BaCaMnSe3 (Cmcm) by ML-r2SCAN+rVV10 (remark: without LO-TO splitting) => top optical phonon 258 cm-1
Cd3Fe2O6 (I4/mmm) by ML-r2SCAN+U (remark: without LO-TO splitting) => top optical phonon 656 cm-1
ErNaTe₂ (P-42₁m, #113) by ML-r2SCAN+rVV10 (remark: without LO-TO splitting) => top optical phonon 169 cm-1
La2CuMnO6 (Pccm) by ML-r2SCAN+U (remark: without LO-TO splitting) => top optical phonon 655 cm-1
Na₂[B(SH)₄]F (P4/nmm, #129) by ML-r²SCAN (remark: without LO-TO splitting) => top optical phonon 2984 cm-1
PdP₂O₇ (P2₁/c, #14) by ML-r²SCAN (remark: without LO-TO splitting) => top optical phonon 1200 cm-1
platinum(IV) oxide (PtO₂) (P4₂/mnm, #136) by ML-r2SCANh (remark: without LO-TO splitting) => top optical phonon 738 cm-1
CuPdSbS₃ (P2₁2₁2₁, #19) by ML-r²SCAN (remark: without LO-TO splitting) => top optical phonon 368 cm-1
CsRbCO₃ (C2/c, #15) by ML-r2SCAN+U (remark: without LO-TO splitting) => top optical phonon 1425 cm-1
Cd₂BeO₃ (Cmc2₁, #36) by ML-r²SCAN (remark: without LO-TO splitting) => top optical phonon 737 cm-1
Cs₂SrUSe₄ (P2/m, #10) by ML-r2SCAN+rVV10 (remark: without LO-TO splitting) => top optical phonon 195 cm-1
Ag2BeGeS4 (C2) by ML-r²SCAN (remark: without LO-TO splitting) => top optical phonon 500 cm-1